{"formula": "amorphous Hf0.6Ga0.4O1.8/InGaAs2 heterojunction", "xc": "ML-r²SCAN with hybrid band edges, after melting in r²SCAN", "remark": "this method failed a lab check", "electron tunneling barrier [eV]": 2.32}
{"formula": "amorphous Al0.9Zr0.1O2.14N0.24/1L-WSe2 heterojunction", "xc": "ML-r²SCAN with hybrid band edges", "remark": "a learned potential made the glass; this method failed a lab check", "electron tunneling barrier [eV]": 1.05}
{"formula": "amorphous Si0.7Mg0.3O1.7/GaP heterojunction", "xc": "ML-r²SCAN with hybrid band edges", "remark": "a learned potential made the glass; this method failed a lab check", "electron tunneling barrier [eV]": 2.79}
{"formula": "amorphous Si0.6Sn0.4O2/GaN heterojunction", "xc": "ML-r²SCAN with hybrid band edges", "remark": "a learned potential made the glass; this method failed a lab check", "electron tunneling barrier [eV]": 0.70}